A fitted model's guesses.

| Crystal | Functional | Mass density (ρ) [g/cm3] |
|---|---|---|
| amorphous As53Mg40Ti7 oxynitride with 12% N | an ML model of a learned potential | 3.7 |
| a-SiYTiON (25.5 at.% Si, 5.8 at.% Y, 5.1 at.% Ti, 50.9 at.% O and 12.7 at.% N) | an ML model of a learned potential | 3.1 |
| a-Ge–Si–Se (30 at.% Ge, 8 at.% Si and 62 at.% Se) | an ML model of a learned potential | 4.0 |
| amorphous lanthanum gallium yttrium oxide (La₀.₄₄Ga₀.₃₉Y₀.₁₇O₁.₅) | an ML model of a learned potential | 5.3 |
| amorphous Si60Ta31Al9 oxynitride with 40% N | an ML model of a learned potential | 4.5 |
| amorphous Ge18Te9Se73 | an ML model of a learned potential | 4.2 |
| amorphous As69Mg31 oxynitride with 23% N | an ML model of a learned potential | 3.8 |
| amorphous Ge46Ga14S40 | an ML model of a learned potential | 3.9 |